HgBa2Te3 [Pnma, orthorhombic]
functional: ML-r2SCAN+rVV10
average lattice thermal conductivity κ_L at room temperature without isotope scattering (Boltzmann transport equation, r2SCAN): 0.66 W/m·K

Nb2AlC/AlAs(001) stack
functional: ML-r2SCAN with HSE06 band edges
remark: this method failed a lab check
electron injection barrier: 0.66 eV

non-crystalline phosphorus-nitrogen-hydrogen (51 at.% P, 21 at.% N and 28 at.% H, 2.744 g/cc)
functional: ML-r2SCAN+rVV10
remark: a learned potential made the glass
E: 160 GPa

non-crystalline Si-La-Sr-Al-O (cation ratio Si:La:Sr:Al = 38:25:22:15)
functional: ML-r2SCAN+rVV10
remark: a learned potential made the glass
material density: 4.15 g/cm^3

amorphous Ti0.8As0.2O2.1 on Ge
functional: ML-r2SCAN with hybrid band edges
remark: a learned potential made the glass; this method failed a lab check
conduction-band offset ΔE_c (Ti0.8As0.2O2.1 minus Ge): 1.31 eV

Mg3Al2Si3O12 [Ia-3d], Tm on Mg's site
functional: ML-HSE06 hybrid DFT
remark: further charges may be stable; 4f levels left out
donor level (0/+) above E_v: 6.66 eV

Mn4NiPt5 [Pmmm]
functional: ML-r2SCAN meta-GGA
ΔH_f: -0.61 eV per atom

Cs3Be6O9B [P-62m, hexagonal], V(O)^{0} center, O-rich growth conditions
functional: ML-HSE06 hybrid DFT
energy of formation: 6.71 eV

non-crystalline gallium-silver-silicon-antimony (47 at.% Ga, 8 at.% Ag, 22 at.% Si and 23 at.% Sb)
functional: ML-r2SCAN with HSE06's shift
remark: a learned potential made the glass; this method failed a lab check
estimated band gap energy by the Tauc method: 0.59 eV

1T-KS2 homobilayer
functional: ML-r2SCAN+rVV10
remark: this method failed a lab check
reversible work of separation per unit interface area: 0.252 J/m²

Fe7Ga7In7TiY3O34(111) surface [P2/m, monoclinic], from the bulk band edges
functional: ML-r2SCAN+rVV10
valence band maximum below the vacuum level: 4.23 eV

PbYbF7 [P21], (10-2) surface, from the bulk band edges
functional: ML-HSE06 hybrid DFT
valence band maximum below the vacuum level: 11.03 eV

Mg(0001)/ZnAl2O4(001)
functional: ML-r2SCAN+rVV10
remark: this method failed a lab check
interfacial cleavage energy: 0.85 J/m²

non-crystalline Si26.9Zr9Ba4.9O24.9N34.4
functional: ML-r2SCAN with HSE06's shift
remark: a learned potential made the glass; this method failed a lab check
estimated band gap energy by the Tauc method: 3.60 eV

film of crystalline Ti on a-HfSiO4
functional: ML-r2SCAN meta-GGA
remark: a learned potential made the glass
unrelaxed W_sep: 3.61 J/m²

MgZnSe2 [P-4m2], (112) surface
functional: ML-r2SCAN meta-GGA
surface energy σ: 0.48 J/m²

F-43m DyNiSb(100) on I4/mmm Ba2SnO4(001)
functional: ML-r2SCAN+rVV10 with HSE06 band edges
remark: 4f levels left out
valence band step from Ba2SnO4 to DyNiSb: 3.52 eV

Nb21BaO54 [P21/m, monoclinic]
functional: ML-r2SCAN meta-GGA
estimated energy gap: 0.00 eV

amorphous Si44Pr44Al12 oxide
functional: ML-r2SCAN meta-GGA
remark: a learned potential made the glass
estimated bandgap with tail states: 4.49 eV

Cr(110)/CaF2(110)
functional: ML-r2SCAN+rVV10 with HSE06 band edges
electron injection barrier: 3.27 eV

NiGa/AlGaN2(0001) stack
functional: ML-r2SCAN meta-GGA
interfacial energy: 1.45 J/m²

Cr2EuLiPS7 [Pc, monoclinic]
functional: ML-r2SCAN meta-GGA
remark: without LO-TO splitting
highest phonon wavenumber at q = 0 (without LO–TO splitting): 525 cm⁻¹

AsRu7O6(102) surface [Pnma, orthorhombic]
functional: ML-r2SCAN meta-GGA
surface energy σ: 1.51 J/m²

Sc4SiC4 [P63mc, hexagonal]
functional: ML-r2SCAN+rVV10
shear modulus of elasticity: 101 GPa